Surrogate-model predictions

Q: What does ML-r²SCAN+rVV10 give for Cmcm TiSi2(010) on Fm-3m Co2FeAl(111)?
A: The work of separation is 4.9 J/m².

Q: What does ML-r²SCAN+rVV10 give for P-6m2 TaN(11-20) on Pnma ZrPtGe(001)?
A: The work of separation is 3.2 J/m².

Q: What does ML-r²SCAN+rVV10 give for Pnma Ir3Si4(100) on R-3m LaCuO2(01-12) (remark: this method failed a lab check: work of separation)?
A: The work of separation is 2.4 J/m².

Task: estimate the ML-r²SCAN+rVV10 result for CaPtO<sub>3</sub>(001) with a ZrN(100) overlayer (remark: this method failed a lab check: work of separation).
Answer: work of separation 2.6 J/m²

Task: estimate the ML-r²SCAN+rVV10 result for Pm-3m AuZn(110) on P21/c La2Si2O7(011) (remark: this method failed a lab check: work of separation).
Answer: work of separation 0.8 J/m²

Q: What does ML-r²SCAN+rVV10 give for Cu<sub>2</sub>CdSnTe<sub>4</sub>(101) with a BaMg<sub>2</sub>Sb<sub>2</sub>(10-11) overlayer?
A: The work of separation is 0.7 J/m².

Task: estimate the ML-r²SCAN+rVV10 result for WN(10-10) with a ScPt<sub>3</sub>(111) overlayer.
Answer: work of separation 2.1 J/m²

Task: estimate the ML-r²SCAN+rVV10 result for TaSi<sub>2</sub>(0001) with a TmTl(111) overlayer.
Answer: work of separation 2.5 J/m²